Approximate values: calculated results with some random noise added.

The approximate HSE06 value of the impurity transfer energy from bulk InP to bulk In0.5Ga0.5As for Sc in place of Ga or In at the interface of In0.5Ga0.5As on InP(001) (1.43×10¹⁴ per cm²) is about 0.18 eV.
For Hf on Zr's site next to Nb on Zr's site in monoclinic ZrO2 (P21/c), the trap depth Ec − Et (0/−) at the approximate HSE06 level of theory is 0.40 eV.
The approximate r²SCAN+rVV10 with HSE06 band edges prediction for the VBO (Ag2BaGeS4 relative to Ca2Sn) of Ag2BaGeS4(001)/Ca2Sn(100) is -1.4 eV.
Approximate r2SCAN predicts the pair binding energy (energy released on pairing) for C_S^{0} + Vac_S^{0} → (C_S–Vac_S)^{0} for C on S's site next to a vacancy of S in 2H-MoS2 (P63/mmc) to be about 1.17 eV.
Note on an O–vacancy defect pair (O_N–Vac_N) in sinoite (disilicon dinitride oxide) (remark: v_N can rearrange into a lower defect): pair binding energy (energy released on pairing) for O_N^{+} + Vac_N^{+} → (O_N–Vac_N)^{2+} with approximate HSE06 is about -0.26 eV.
We consider the interface of InAs1−xSbx (x = 0.125) with In0.1875Ga0.8125As0.25Sb0.75 on GaSb(001), for which the approximate HSE06 with spin–orbit coupling VBO (InAs0.875Sb0.125 relative to In0.1875Ga0.8125As0.25Sb0.75) is about -0.25 eV.
